Task: estimate the ML-r2SCAN result for Ag4CuLaPd4Pt [P3m1, No. 156].
Answer: T_vis of a 10 nm film 27.6 %

Q: What does ML-r2SCAN give for Cu2SiSn [P21/m]?
A: The T_vis of a 10 nm film is 16.7 %.

Task: estimate the ML-r2SCAN result for Ti24Bi3SbPt4 [P-3m1].
Answer: T_vis of a 10 nm film 22.0 %

Task: estimate the ML-r2SCAN result for Sr5Zn8FeBi3 [Pmm2].
Answer: T_vis of a 10 nm film 26.0 %

Q: What does ML-r2SCAN give for AgCaYZn [Amm2, No. 38]?
A: The T_vis of a 10 nm film is 46.4 %.

Task: estimate the ML-r2SCAN result for GaIrLa [Pnma, No. 62].
Answer: T_vis of a 10 nm film 23.9 %

Q: What does ML-r2SCAN give for Hf2RhTa3 [P4/mmm, No. 123]?
A: The T_vis of a 10 nm film is 23.5 %.

Q: What does ML-r2SCAN give for In5Mg4Pd [I-42m, No. 121]?
A: The T_vis of a 10 nm film is 17.9 %.

Task: estimate the ML-r2SCAN result for Al32Au24Pd7Pt [R-3m, No. 166].
Answer: T_vis of a 10 nm film 21.1 %

Q: What does ML-r2SCAN give for Al3Ru4Y [R-3m, No. 166]?
A: The T_vis of a 10 nm film is 39.7 %.

Q: What does ML-r2SCAN give for IrPdPtZr [Pmmm, No. 47]?
A: The T_vis of a 10 nm film is 12.4 %.

Task: estimate the ML-r2SCAN result for ordered In0.2Ga0.4Al0.4 [P4/mbm, No. 127].
Answer: T_vis of a 10 nm film 10.0 %

Q: What does ML-r2SCAN give for As2Ir3Se2 [C2/m, No. 12]?
A: The T_vis of a 10 nm film is 27.2 %.

Task: estimate the ML-r2SCAN result for HfIr12Zn3 [P-6m2, No. 187].
Answer: T_vis of a 10 nm film 13.2 %

Q: What does ML-r2SCAN give for Al8Si [I4/mmm, No. 139]?
A: The T_vis of a 10 nm film is 7.00 %.

Q: What does ML-r2SCAN give for TiPt12Ru3 [P4/mmm]?
A: The T_vis of a 10 nm film is 12.4 %.

Task: estimate the ML-r2SCAN result for Al2Hf3In [Cmcm, No. 63].
Answer: T_vis of a 10 nm film 24.0 %

Task: estimate the ML-r2SCAN result for IrMo6Re2TaW6 [R-3, No. 148].
Answer: T_vis of a 10 nm film 14.7 %

Q: What does ML-r2SCAN give for Ni4PdZr5 [P4/mmm, No. 123]?
A: The T_vis of a 10 nm film is 37.3 %.

Task: estimate the ML-r2SCAN result for Ga2La3Mg3Ni [P-62m, No. 189].
Answer: T_vis of a 10 nm film 21.8 %

Task: estimate the ML-r2SCAN result for Sc3Sn [Pm-3m, No. 221].
Answer: T_vis of a 10 nm film 33.9 %

Q: What does ML-r2SCAN give for BaThAg3 [Cmcm]?
A: The T_vis of a 10 nm film is 37.2 %.

Task: estimate the ML-r2SCAN result for AgAlSc2 [P4/mmm, No. 123].
Answer: T_vis of a 10 nm film 29.7 %

Q: What does ML-r2SCAN give for B10PtSr4 [P6/mmm, No. 191]?
A: The T_vis of a 10 nm film is 47.9 %.